Neural-network predictions for materials that may not exist (not first-principles results).

[ML-r2SCAN+rVV10] Sn3Te4 (Cmmm): formation energy = -0.20 eV per atom
[ML-HSE06 with spin–orbit coupling] MgS0.5Se0.5–In0.375Al0.625As0.75P0.25 heterointerface, strained to GaAs0.5625Sb0.4375 (110) (remark: this method failed a lab check): electron barrier from the first layer into the second = -0.16 eV
[ML-r2SCAN+D3] a-GaSiS (atomic ratio Ga:Si:S = 32:15:53) (remark: a learned potential made the glass): formation energy = -0.55 eV/atom
[ML-r2SCAN meta-GGA] Ca5Sn4Bi6Pb10 (P2/c), Ca and Pb on each other's sites, charge: 0: energy to exchange two nearby atoms = 0.03 eV
[ML-r2SCAN+rVV10 with HSE06 band edges] NaMgF3(101)/AgInS2(110) junction: valence offset (film less substrate) = -4.44 eV
[ML-r2SCAN+rVV10 with HSE06 band edges] ML HfSe2 contacted by Cd(10-10) (remark: this method failed a lab check): electron barrier = 0.20 eV
[ML-r2SCAN meta-GGA] Ca12Si3O20H4 (P2_12_12), (012) surface: ionization potential = 4.63 eV
[ML-DD-RSH-CAM with spin-orbit coupling] SnAlInO5 (P2_1): predicted band gap = 5.28 eV
[ML-r2SCAN+rVV10 with HSE06 band edges] CdO(100)/HfSe2(0001) junction: valence offset (film less substrate) = -0.09 eV
[ML-r2SCAN meta-GGA] Ti2Ga2O7 (I4/m): hole mass = 2.66 m_e
[ML-r2SCAN+rVV10] a-La–Mg–Sn–In–O (16.7 at.% La, 12.2 at.% Mg, 8.2 at.% Sn, 3.7 at.% In and 59.2 at.% O) (remark: a learned potential made the glass): density = 5.71 g/cm³
[ML-r2SCAN meta-GGA] NiCu7Sc2YBa3 (P312): predicted band gap = 0.00 eV
[ML-r2SCAN meta-GGA] Be3ZnTe4 (C2), temperature: 300: mean lattice thermal conductivity with one isotope of each element at 300 K by the Boltzmann equation in r2SCAN = 22.3 W/(m K)
[ML-r2SCAN meta-GGA] (Nb,Pr)Ox-inserted amorphous SiO2/HfO2 (inserted cations: 75% Nb, 25% Pr) (remark: a learned potential made the glass; this method failed a lab check; the HfO2 is largely crystalline): threshold shift = -0.256 V
[ML-r2SCAN meta-GGA] amorphous Si42Zr35Ta12Al11 oxide (remark: a learned potential made the glass): static dielectric constant = 10.2
[ML-r2SCAN meta-GGA] CuRuZr4 (P4/mmm), (102) surface: work function = 3.91 eV
[ML-r2SCAN meta-GGA] Rh2Hf2Ca (I4/mmm): shear modulus = 31.3 GPa
[ML-HSE06 with spin–orbit coupling] GaAs0.625Sb0.375–In0.375Ga0.625As0.9375P0.0625 heterointerface, strained to GaAs0.375Sb0.625 (001) (remark: this method failed a lab check): hole barrier from the first layer into the second = 0.29 eV
[ML-r2SCAN meta-GGA] Zn3FeSc2 (R-3m), (01-12) surface: surface energy = 1.58 J/m²
[ML-r2SCAN meta-GGA] SnAlAu2Sr (P-1): bulk modulus = 72 GPa
[ML-r2SCAN+rVV10] Pt3MgYGd2O2 (Cccm): predicted band gap = 0.00 eV
[ML-r2SCAN+rVV10] Cs3Rb2TlI6 (C2/m): hole mass = 4.7 m_e
[ML-r2SCAN+rVV10] P2H6OS (P2_1/c): formation energy = -0.41 eV per atom
[ML-HSE06 hybrid DFT] Ba2I2O5 (P2_1/c): predicted band gap = 3.22 eV